Surrogate-model predictions

formula, space group, system, functional, remark, result
polar orthorhombic HfO2, -, interstitial beryllium next to a Co_i interstitial, surrogate HSE06, shallow levels aren't counted, 0/-1 charge-state transition energy above the VBM 4.93 eV
α-Al2O3, -, nearest-neighbour configuration of the H interstitial and the Br-on-O substitution, surrogate HSE06, shallow levels aren't counted, transition level above valence band (0/-2) 7.88 eV
m-ZrO2, -, "complex of a La_Zr substitution and an extra, interstitial O atom", surrogate HSE06, shallow levels aren't counted, location of ε(-1/-3) above the valence band edge 2.65 eV
diamond cubic Si, Fd-3m, Cu at an interstitial site in the first coordination shell of an extra Si atom between lattice sites, ML-estimated HSE06, shallow levels aren't counted, "0/-1 level, VBM-referenced 0.95 eV"
α-quartz SiO2, P3221, Ge on Si's site next to I on O's site, ML-HSE06, shallow levels aren't counted, ε(+2/+1) referenced to the valence band edge 0.4 eV
bulk hexagonal BN, -, Co_i defect immediately neighbouring Ti on the B sublattice, estimated HSE06, shallow levels aren't counted, +1/0 level relative to the VBM 3.2 eV
3C-SiC, F-43m, Cl_C-H_i pair, ML-estimated HSE06, shallow levels aren't counted, transition level for +2/+1 relative to the VBM 1.71 eV
2H-AlN, -, first-neighbour pair formed by Sn on the Al sublattice and the V_Al defect, surrogate HSE06, shallow levels aren't counted, E(+1/0) − E_VBM 1.35 eV